Machine-learning estimates, not calculations

compound, functional, remark, work of separation [J/m²]
cubic TaC (100) on a cubic NaCl (100) substrate, ML-estimated r²SCAN+rVV10, this method failed a lab check: work of separation, 0.42
orthorhombic Pt3Ge2 (100) on a L12 TmIn3 (100) substrate, ML-estimated r²SCAN+rVV10, -, 3.09
cubic Ca (110) on an orthorhombic YGe (111) substrate, ML-estimated r²SCAN+rVV10, -, 1.49
cubic Rb2O (110) on a cubic SrTiO3 (110) substrate, ML-estimated r²SCAN+rVV10, -, 0.74
B2 PrCd (110) on an orthorhombic Rb2Se3 (010) substrate, ML-estimated r²SCAN+rVV10, this method failed a lab check: work of separation, 1.39
I4/mcm TiSb2(112) on Fm-3m PrH2(110), ML-estimated r²SCAN+rVV10, -, 1.7
rhombohedral LaAlO3 (10-14) on a cubic HfPdSn (110) substrate, ML-estimated r²SCAN+rVV10, -, 1.91
Im-3m Nb(110) on Pm-3m TmTl(111), ML-estimated r²SCAN+rVV10, -, 2.64